Learned estimates of DFT results for real and hypothetical materials (not calculations).

Calculations on Bi2As3P3O18 in P1, #1 with ML-r2SCAN yield a compression modulus of 78 GPa.
Calculations on Ga2MnTeO8 in P1, #1 with ML-r2SCAN+U and HSE06 yield a high-frequency dielectric constant ε_∞ of 4.7.
With ML-r2SCAN, we obtain for Ca2Rh4InSn3 in P-4m2 an estimated E_g of 0.0 eV.
With ML-HSE06, we obtain for Au3Fr3Br5Cl10 in Cmm2, #35 an estimated E_g of 0.7 eV.
With ML-r2SCAN, we obtain for barium pyroselenite in P21/c, #14 (remark: without LO-TO splitting) a maximum zone-center phonon frequency (no LO-TO splitting) of 862 cm-1.
Calculations on the C2TeS bilayer with ML-r2SCAN+rVV10 (remark: this method failed a lab check) yield a W_sep of 0.25 J/m2.
With ML-r2SCAN with HSE06 band edges, we obtain for Ge_As in icosahedral boron arsenide (B6As) (in the growth that favours it most) (remark: further charges may be stable) a defect formation energy at mid-gap of 0.2 eV.
Calculations on the Ir_Si + Si_Ir antisite pair in Ir2W2Si in P-3m1, #164 (charge: 0) with ML-r2SCAN yield an antisite pair formation energy (nearby sites) of 1.8 eV.
Calculations on P4/ncc Sr3SiO5 (100)/Fm-3m PbTe (100) with ML-r2SCAN+rVV10 (remark: this method failed a lab check) yield an ideal work of separation of 0.7 J/m2.
Calculations on P-6m2 MoP (10-10)/P42/mnm TaO2 (100) with ML-r2SCAN+rVV10 (remark: this method failed a lab check) yield an ideal work of separation of 1.6 J/m2.
With ML-HSE06 with spin–orbit coupling, we obtain for the junction between Hg0.0625Zn0.625Cd0.3125S and GaAs0.75P0.25 grown on ZnSe(001) (remark: this method failed a lab check) a valence band offset ΔE_v (positive if lower in GaAs0.75P0.25) of -1.3 eV.
Calculations on a Pm-3m ScAl3 (100) contact to P21/m V2O5 (001) with ML-r2SCAN+rVV10 with HSE06 band edges (remark: this method failed a lab check) yield a Schottky barrier Φ_n of 0.2 eV.
Calculations on barium oxide glass with ML-r2SCAN+rVV10 (remark: a learned potential made the glass) yield an energy of formation of -2.7 eV/atom.
Calculations on GaAs0.3125Sb0.6875/In0.25Al0.75As0.9375P0.0625 on In0.25Al0.75As(001) with ML-HSE06 with spin–orbit coupling (remark: this method failed a lab check) yield a conduction band offset ΔE_c (positive if lower in GaAs0.3125Sb0.6875) of 0.1 eV.
With ML-GW (G0W0@r2SCAN), we obtain for Al2Ba3Sb4 in Pnma, #62 an estimated E_g of 1.5 eV.
With ML-r2SCAN with HSE06 band edges, we obtain for Mo2B on AlGaAs2(001) (remark: this method failed a lab check) a Schottky barrier Φ_n of 0.9 eV.